# Properties predicted by machine learning (not first-principles results)

TlLaHf$_2$S$_6$ in P$\bar{3}$1m, neutral sulfur vacancy, under sulfur-rich conditions; ML-r²SCAN; formation energy: 4.22 eV
Y$_2$Zn$_3$Sn in Fmmm, neutral tin vacancy, under tin-rich conditions; ML-r²SCAN; formation energy: 2.99 eV
NaTl$_3$Ag$_2$Mg$_2$Cd$_2$S$_{10}$ in C222, neutral silver vacancy, under silver-rich conditions; ML-r²SCAN; formation energy: 1.45 eV
Rb2ScSi4O10F in Fm-3m, neutral F vacancy, F-rich; ML-r²SCAN; formation energy: 6.98 eV
PbMn(SO$_4$)$_2$ in P4$_3$2$_1$2, neutral oxygen vacancy, under oxygen-rich conditions; ML-r²SCAN; formation energy: 2.85 eV
GaInSb$_2$ in P4$_2$/m, neutral gallium vacancy, under gallium-rich conditions; ML-r2SCAN+rVV10; formation energy: 1.51 eV
NdNbSi in P4/nmm, neutral niobium vacancy, under niobium-rich conditions; ML-r²SCAN; formation energy: 2.60 eV
SbSe$_3$ in P1, neutral selenium vacancy, under selenium-rich conditions; ML-r2SCAN+rVV10; formation energy: 0.43 eV
SbSiSe$_3$ in R$\bar{3}$, neutral antimony vacancy, under antimony-rich conditions; ML-r2SCAN+rVV10; formation energy: 0.84 eV
TiCoP in Pnma, neutral phosphorus vacancy, under phosphorus-rich conditions; ML-r²SCAN; formation energy: 4.76 eV
SmTiGe in I4/mmm, neutral titanium vacancy, under titanium-rich conditions; ML-r²SCAN; formation energy: 1.87 eV
SrPd$_5$Li$_3$ in Cmcm, neutral lithium vacancy, under lithium-rich conditions; ML-r²SCAN; formation energy: 1.56 eV
Li$_2$O$_2$ in P6$_3$/mmc, neutral oxygen vacancy, under oxygen-rich conditions; ML-r²SCAN; formation energy: 0.86 eV
SrB$_6$ in Pm$\bar{3}$m, neutral boron vacancy, under boron-rich conditions; ML-r²SCAN; formation energy: 4.94 eV
La$_2$Pd$_2$Ag in Pmna, neutral palladium vacancy, under palladium-rich conditions; ML-r²SCAN; formation energy: 1.70 eV
Ba$_3$Ga$_2$HfO$_8$ in P$\bar{3}$m1, neutral barium vacancy, under barium-rich conditions; ML-r²SCAN; formation energy: 9.16 eV